Machine-learning estimates for known or invented materials (not simulated directly).

tetragonal barium platinum arsenide BaPt2As2 (space group I4/mmm) | ML-r2SCAN | minimum plasma frequency 2.9 eV
orthorhombic radium zinc fluoride RaZnF4 (space group Cmc21) | ML-r2SCAN+U shifted to the HSE06 gap | photon energy at which the direct absorption coefficient reaches 1 μm⁻¹ 7.9 eV
Li3InO3 (space group R-3) | ML-HSE06 | predicted Eg^dir 4.9 eV
rhombohedral zinc manganese silicide ZnMn5Si2 (space group R-3m) | ML-r2SCAN | DOS(EF) 0.50 per eV per atom